Compound, Space group, System, Functional, Result
CaNi5Pt42 intermetallic, "P-3m1, no. 164", (0001) face, "ML-BEEF-vdW, on RPBE's structures", OH adsorption energy (BEEF-vdW) 0.07 eV
Ge3Sb3Sc10(10-10) surface, "P-62m, no. 189", -, ML-RPBE, NH2 adsorption energy (RPBE) -1.61 eV
Ge2Li4MgSe7(010) surface, "Cc, no. 9", -, an ML model of the study of adsorption in HSE06 (starting from r²SCAN+rVV10's structures), adsorption energy E_ads of O at the HSE06 level 1.34 eV
Ni3Au4 intermetallic, "C2/m, no. 12", (001) face, an ML model of the study of adsorption in HSE06+D4 (starting from r²SCAN's structures), energy of adsorption of CO from the D4-corrected HSE06 hybrid functional -0.84 eV